ordered Hg0.5Cd0.5Te0.25Se0.75 (C2, No. 5) | ML-HSE | predicted band gap: 0.6 eV
MoCs2F6 (Cmcm, No. 63) | ML-HSE | predicted band gap: 2.4 eV
PbRb2O3 (Pnma, No. 62) | ML-GW (G0W0 from r²SCAN) | predicted band gap: 3.4 eV
Ca3As2 (R-3c) | ML-HSE | predicted band gap: 1.9 eV
FeSr4O6 (R-3c, No. 167) | ML-HSE | predicted band gap: 1.5 eV
InLa2SbO7 (Imma, No. 74) | ML-GW (G0W0 from r²SCAN) | predicted band gap: 4.3 eV
RbPuSnSe3 (P21/m) | ML-HSE | predicted band gap: 1.5 eV
IrCe6O12 (I4/m, No. 87) | ML-HSE | predicted band gap: 1.0 eV
GaHo3O6 (R-3, No. 148) | ML-GW (G0W0 from r²SCAN) (remark: 4f levels left out) | predicted band gap: 6.3 eV
In2Tl10Sc3Y5Te20 (R-3m, No. 166) | ML-HSE | predicted band gap: 0.3 eV
LiBa3Ti5Ta3O21 (Cmc21) | ML-HSE | predicted band gap: 3.9 eV
Ca2AsF (Cmcm, No. 63) | ML-HSE | predicted band gap: 1.8 eV
BeLi2SiSeS3 (P-1, No. 2) | ML-HSE | predicted band gap: 4.1 eV
PtNiRhFe (Pmmm, No. 47) | ML-HSE | predicted band gap: 0.0 eV
BiRa2I (R-3m, No. 166) | ML-HSE | predicted band gap: 1.4 eV
SnNi2Te3 (P-3m1, No. 164) | ML-HSE | predicted band gap: 0.0 eV
Fe4V4Ge4P3N (P4/nmm, No. 129) | ML-HSE | predicted band gap: 0.0 eV
W2TlNaCs2S8 (Pmc21, No. 26) | ML-HSE06+D3 | predicted band gap: 2.8 eV
Ga2TeSeCl2 (P21, No. 4) | ML-HSE | predicted band gap: 3.2 eV
SrHfO3·5H2O (P21/c, No. 14) | ML-HSE | predicted band gap: 6.6 eV
Ni2Pd8Ge (C2/m, No. 12) | ML-HSE | predicted band gap: 0.0 eV
ThCu3Br8 (R-3m, No. 166) | ML-HSE | predicted band gap: 1.0 eV
Ga2ZnB4O10 (P21/c, No. 14) | ML-HSE | predicted band gap: 6.1 eV
Rb3La2AuS4 (R-3m) | ML-HSE | predicted band gap: 2.7 eV
SnSi2O6 (C2/c) | ML-DD-r²SCANH with spin-orbit coupling | predicted band gap: 7.6 eV
HfUCs2N4 (R3m, No. 160) | ML-HSE | predicted band gap: 2.1 eV
ZnCaTl2Cl6 (P4mm, No. 99) | ML-HSE | predicted band gap: 5.0 eV
PtMgTeO6 (P42nm, No. 102) | ML-HSE | predicted band gap: 2.6 eV
AlMgNOF6 (Ima2, No. 46) | ML-HSE | predicted band gap: 4.4 eV
(C2H6)(CH4)(HCl)2(VBrF2) (P1, No. 1) | ML-DD-r²SCANH with spin-orbit coupling | predicted band gap: 5.4 eV
Al9Ho2YO18 (C2/m, No. 12) | ML-HSE (remark: 4f levels left out) | predicted band gap: 6.1 eV
hübnerite (WMnO4) | ML-HSE | predicted band gap: 3.4 eV